Surrogate-model predictions

| Crystal | Method | Remark | Work of separation [J/m^2] |
|---|---|---|---|
| zirconium(0001)–zircon-structured scandium phosphate (100) interface | ML-r2SCAN+rVV10 | this method failed a lab check: a work of adhesion's change between two substrates | 1.38 |
| hexagonal tungsten disulfide (0001)/half-Heusler YNiSb(110) interface | ML-r2SCAN+rVV10 | - | 0.68 |
| trigonal tantalum hemicarbide (10-10)/rhombohedral PdCoO2(0001) interface | ML-r2SCAN+rVV10 | - | 6.61 |
| tetragonal titanium aluminide (110)/cubic lanthanum aluminate (110) interface | ML-r2SCAN+rVV10 | this method failed a lab check: work of separation | 1.56 |
| fcc copper(100)/hexagonal ruthenium(10-10) interface | ML-r2SCAN+rVV10 | - | 3.98 |
| orthorhombic FeAl6(001)/cubic trimolybdenum silicide (110) interface | ML-r2SCAN+rVV10 | - | 4.68 |
| cubic rubidium hexachloroplatinate (100)/cubic potassium hexachloroplatinate (100) interface | ML-r2SCAN+rVV10 | - | 0.22 |
| I4/mmm MoSi2(110) on P-3m1 La2O2S(0001) | ML-r2SCAN+rVV10 | this method failed a lab check: work of separation | 1.18 |
| hexagonal zinc(0001)/MgCu2-type HfMo2(110) interface | ML-r2SCAN+rVV10 | - | 3.35 |
| C2/m CuAl(001) on P-3m1 CaCd2Sb2(0001) | ML-r2SCAN+rVV10 | this method failed a lab check: work of separation | 1.57 |
| Pnma ZrPtGe(100) on Fm-3m Co2FeSi(110) | ML-r2SCAN+rVV10 | - | 4.42 |
| barium(110)–La-terminated X1 oxyorthosilicate-structured lanthanum oxyorthosilicate (010) interface | ML-r2SCAN+rVV10 | this method failed a lab check: a work of adhesion's change between two substrates | 0.78 |
| P21/m TaSe3(10-1) on Pm-3m MgAu(111) | ML-r2SCAN+rVV10 | - | 0.9 |
| hexagonal aluminum nitride (0001)B/rhombohedral Sb2Te2Se(0001) interface | ML-r2SCAN+rVV10 | - | 0.57 |
| I4/m Ti4O5(001) on Pm-3m MgPd(100) | ML-r2SCAN+rVV10 | - | 2.15 |
| Hf(0001) on SrO(110) (rock salt structure) | ML-r2SCAN+rVV10 | this method failed a lab check: a work of adhesion's change between two substrates | 2.33 |
| Fm-3m BaS(100) on R3m MoS2(0001) | ML-r2SCAN+rVV10 | - | 0.36 |
| body-centered cubic molybdenum(100)/C-type lutetium pyrosilicate (010) interface | ML-r2SCAN+rVV10 | this method failed a lab check: work of separation | 1.9 |
| hexagonal praseodymium(0001)/cubic LaRh2(111) interface | ML-r2SCAN+rVV10 | - | 2.53 |
| Fm-3m Ar(100) on Pna21 CdP2(010) | ML-r2SCAN+rVV10 | - | 0.17 |
| bismuth(0001)–B-terminated aluminium diboride-structured yttrium diboride (0001) interface | ML-r2SCAN+rVV10 | this method has passed no lab check, and failed one on pairs that react | 1.44 |
| gallium(010)–anti-CdI2-structured diniobium carbide (0001) interface | ML-r2SCAN+rVV10 | this method has passed no lab check, and failed one on pairs that react | 3.81 |
| CuPd(110)–B-terminated aluminium diboride-structured tantalum diboride (0001) interface | ML-r2SCAN+rVV10 | this method has passed no lab check, and failed one on pairs that react | 3.48 |
| Cmcm YGe(010) on P-3m1 CaCd2P2(10-11) | ML-r2SCAN+rVV10 | this method failed a lab check: work of separation | 1.44 |
| cubic germanium(100)/rhombohedral RbLuSe2(11-20) interface | ML-r2SCAN+rVV10 | - | 0.82 |
| tin(100)–Pt-terminated delafossite-structured PtCoO2(0001) interface | ML-r2SCAN+rVV10 | this method has passed no lab check, and failed one on pairs that react | 4.09 |
| tetragonal titanium aluminide (110)/tetragonal Ti4O5(100) interface | ML-r2SCAN+rVV10 | - | 2.43 |
| tetragonal Pt3Ge(112)/cubic cobalt disilicide (110) interface | ML-r2SCAN+rVV10 | - | 3.79 |
| P-6m2 MoP(10-10) on Fm-3m DyH2(111) | ML-r2SCAN+rVV10 | - | 2.41 |
| cubic cobalt disilicide (111)/monoclinic Co2Al9(101) interface | ML-r2SCAN+rVV10 | - | 3.3 |
| Pm-3m TiRu(100) on Cmcm TiSi2(021) | ML-r2SCAN+rVV10 | - | 4.5 |
| tetragonal copper dialuminide (110)/orthorhombic Cu3Sn(100) interface | ML-r2SCAN+rVV10 | - | 2.29 |